Estimates, from a fitted model

For each compound: ML-estimated band gap [electron volts]; ML-estimated bulk modulus B [GPa]; ML-estimated heat of formation [eV/at.]
ordered Zn₂.₂₅Cd₀.₇₅As₂ 0.66, 62, -0.22
Mn(ClO₃)₂ 3.44, 15, -0.40
Y0.25In0.75F3 6.96, 68, -3.2
Sr2Ni0.69Zn0.31TeO6 3.83, 140, -2.3
As₂O₇Ti₂W₂ 0.62, 120, -2.1
Ca3NaTaO6 4.73, 100, -3.1
CO₁.₉S₀.₁ 7.43, 7.5, -1.3
Cd₀.₈₀₂Zn₀.₂Te₀.₉₇As₀.₀₂₈ 1.51, 42, -0.50
MnBiS₂ 0.88, 40, -0.63
Mn0.96Ca0.04O 3.85, 150, -2.0
Cs₂Pd₀.₉₅Zn₀.₀₅Cl₄Br₂ 1.73, 13, -1.3
KSb5Se8 1.13, 27, -0.39
V₁.₈₄Ti₀.₁₆O₅ 2.03, 73, -2.4
PbScSe₂ (space group No. 187) 0.78, 53, -1.3
K₃NaSe₈Si₃ 2.79, 17, -1.0
In₀.₉₉₉Se₀.₉₉₁B₀.₀₁ 1.32, 31, -0.59
Ni0.2Mn0.8Sb2O4 2.45, 50, -1.6
Hg0.5Cd0.5Te 0.38, 39, -0.32
Ba₂ScTaS₃O₃ 2.36, 100, -2.8
K₂NaScCl₆ 5.24, 21, -2.3
AgYb(PO₃)₂ 2.84, 74, -2.6
LuInFe₂O₆ 1.75, 180, -2.3
Ba₀.₀₂Cu₁.₉₈V₂O₇ 2.11, 65, -1.8
In₂Si₃SbIO₇ 2.76, 60, -2.2
Sb2S2.78Se0.22 1.57, 28, -0.28
Si0.85V0.15O2 3.48, 62, -3.0
TlCo₂Sb₅O₁₄ 2.33, 110, -1.5
Ca0.7Sr0.3Cu2O2 3.19, 90, -1.6
Na₄ZrW₂O₉ 3.97, 66, -2.5
S₃P 2.88, 10, -0.24
CdTe₁.₉₂Se₀.₀₈ 1.05, 40, -0.31
Ge₀.₃₄Sn₀.₆₆Se 0.93, 37, -0.41